Approximate values from a learned model for known or invented materials.

Calculations on Mg2ZrRh3 in P4/mmm with ML-DFT (r2SCAN) yield a ΔE_f of -0.74 eV atom⁻¹. Calculations on GdRh3Au2 in P6/mmm with ML-DFT (r2SCAN) yield a ΔE_f of -0.38 eV atom⁻¹. With ML-r²SCANh, we obtain for Mg4ZrN4 in P-3m1 a ΔE_f of -1.07 eV atom⁻¹. With ML-DFT (r2SCAN), we obtain for Cr7Cu4Ni28Mo in P4/nmm a ΔE_f of 0.01 eV atom⁻¹. Calculations on AuIn2Se in Cmc21 with ML-r²SCAN+rVV10 yield a ΔE_f of -0.37 eV atom⁻¹. Calculations on Pm4C2O in R-3m with ML-DFT (r2SCAN) yield a ΔE_f of -1.09 eV atom⁻¹. With ML-r²SCAN+U, we obtain for CrTiSbO6 in Cmm2 a ΔE_f of -2.45 eV atom⁻¹. Calculations on LuY2B6 in Immm with ML-DFT (r2SCAN) yield a ΔE_f of -0.66 eV atom⁻¹. Calculations on Rb15Zr8ClO24 in P1 with ML-hybrid DFT (HSE06) yield a ΔE_f of -2.48 eV atom⁻¹. With ML-DFT (r2SCAN), we obtain for SrIn2Zn in R-3m a ΔE_f of -0.38 eV atom⁻¹. Calculations on ZnVTeO6 in C2/c with ML-DFT (r2SCAN) yield a ΔE_f of -1.68 eV atom⁻¹. Calculations on Rh13Yb3 in Amm2 with ML-DFT (r2SCAN) yield a ΔE_f of -0.34 eV atom⁻¹.